Surrogate-model predictions

formula; space group; case; functional; remark; result
sinoite (N2OSi2); -; complex of a substitutional Cl impurity at the O site and a substitutional Lu impurity at the Si site; estimated HSE06; -; binding energy of the complex (positive means attraction) for (Cl(O)–Lu(Si))^-2 formed from Cl(O)^-1 + Lu(Si)^-1 -0.08 eV
diamond cubic Si; Fd-3m; complex of a substitutional Se dopant and a H interstitial; ML-HSE06; -; binding energy of the complex (positive means attraction) for (Se(Si)–H(i))^0 formed from Se(Si)^+1 + H(i)^-1 1.42 eV
SiO2; P3221; H migration by the interstitial mechanism, α-quartz, charge -1; ML-predicted r2SCAN; -; migration barrier 0.74 eV
zircon-type HfO4Si; -; complex of a substitutional Nb impurity at the Hf site and a substitutional Ti impurity at the Si site; ML-HSE06; shallow levels aren't counted; triple acceptor level (−2/−3) below Ec 0.41 eV
GaInO4Zn; P2/m; complex of a substitutional Al impurity at the Zn site and a substitutional Be impurity at the In site, an ordered alloy; estimated HSE06; -; binding energy of the complex (positive means attraction) for (Al(Zn)–Be(In))^0 formed from Al(Zn)^+1 + Be(In)^-1 0.41 eV
wurtzite GaN; P63mc; complex of a substitutional C impurity at the N site and a F interstitial; ML-predicted HSE06; shallow levels aren't counted; transition level (+4/+2) below Ec 2.84 eV
zinc-blende Si0.5Ge0.5; -; complex of a substitutional Bi impurity at the Ge site and a K interstitial, an ordered alloy; surrogate HSE06; shallow levels aren't counted; transition level (+2/0) above Ev 0.92 eV
O3Y2; Ia-3; vacancy-assisted diffusion of substitutional Cd on Y sites, bixbyite, net charge -4; ML-predicted r2SCAN; -; migration barrier 2.22 eV
2H-WS2; P63/mmc; P on S's site next to a vacancy of S; estimated HSE06; shallow levels aren't counted; acceptor level (0/−1) above Ev 0.27 eV
cubic AlAs; -; complex of a substitutional Ge impurity at the Al site and a Ni interstitial; ML-estimated HSE06; -; binding energy of the complex (positive means attraction) for EF = Ev + Eg/2 0.07 eV
HfO2; Pca21; C migration by the interstitial mechanism, polar orthorhombic, charge 0; surrogate r2SCAN; -; migration barrier 1.39 eV
α-quartz GeO2; -; complex of a substitutional C impurity at the Ge site and a Mn interstitial; estimated HSE06; -; binding energy of the complex (positive means attraction) for neutral pair from neutral constituents 1.32 eV
2H-MoS2; P63/mmc; complex of a substitutional Ge impurity at the Mo site and a C interstitial; ML-HSE06; -; binding energy of the complex (positive means attraction) for p-type limit, EF = Ev 1.67 eV
Si3N4; P63/m; Mn migration by the interstitial mechanism, β-phase, charge +3; surrogate HSE06; -; migration barrier 0.31 eV
rutile TiO2; P42/mnm; P on O's site next to interstitial Cl; ML-HSE06; shallow levels aren't counted; transition level (+6/+5) below Ec 1.42 eV
InP; F-43m; interstitial Ge (Ge(i)) diffusion, zinc-blende, net charge +4; ML-predicted r2SCAN; -; migration barrier 1.93 eV